Within ML-r2SCAN+rVV10, the (001) surface plane of CsMnSe2 (space group I-42d) is found to have a work function Φ of 4.12 eV.
Within ML-r²SCAN, amorphous Si–Al–O–N (22.8 at.% Si, 14 at.% Al, 56.2 at.% O and 6.9 at.% N) (remark: a learned potential made the glass) is found to have a zero-frequency dielectric constant of 5.71.
(Gd,B)Ox-inserted amorphous SiO2/HfO2 (inserted cations: 75% Gd, 25% B) was studied in ML-r²SCAN (remark: a learned potential made the glass; this method failed a lab check; the HfO2 is largely crystalline), where its threshold voltage shift equals -0.365 V.
Within ML-r²SCAN, diamond(110) contacted by ScNi2 is found to have an interfacial energy σ of 3.59 J/m².
Within ML-r²SCAN, an amorphous SiO2/HfO2 stack with a layer of thulium oxide at a cation areal density of 10.9×10¹⁴ cm⁻² (remark: a learned potential made the glass; this method failed a lab check; the HfO2 is largely crystalline) is found to have a threshold voltage shift of -0.244 V.
An isolated Ru impurity in zirconium (Zr) (space group P63/mmc) was studied in ML-r²SCAN, where its heat of solution with respect to the pure elemental solute equals 0.43 eV.
The (01-1) surface plane of C38H38O4 (space group P-1) was studied in ML-r2SCAN+rVV10, where its E_vac − E_VBM equals 4.97 eV.
NaSnHg6SbTe4Br10 (space group P21) was studied in ML-r2SCAN+rVV10, where its formation energy equals -0.59 eV/atom.
Neutral V(O) in CaPdSiO5 (space group Pbam) (O-rich conditions) was studied in ML-r²SCAN, where its energy of formation equals 1.81 eV.
Within ML-r2SCAN+rVV10, tungsten oxytetrachloride (WOCl4) (space group I4) (at T = 300 K) is found to have an isotopically pure κph of 1.99 W/mK.
Within ML-r²SCAN, HoAgTi2O6 (space group Pm) is found to have a bulk elastic modulus of 169 GPa.
Within ML-r2SCAN, with HSE06's ε∞, VO(HCO2)2 (space group P4212) is found to have a static dielectric constant ε0 of 5.13.
PbS(100) on FeSe2(101) was studied in ML-r2SCAN+rVV10 with HSE06 band edges, where its hole barrier from PbS into FeSe2 equals 0.53 eV.
amorphous Si73Mg27 oxynitride with 35% N was studied in ML-r2SCAN+rVV10 (remark: a learned potential made the glass), where its Young's modulus (Y) equals 133 GPa.
Nb4AlC3(0001) on Cu2MgSiSe4(110) was studied in ML-r2SCAN+rVV10 (remark: this method failed a lab check), where its work of separation equals 2.16 J/m².
Within ML-r²SCAN, HfZrMnB6 (space group P4/mmm) is found to have a bulk elastic modulus of 235 GPa.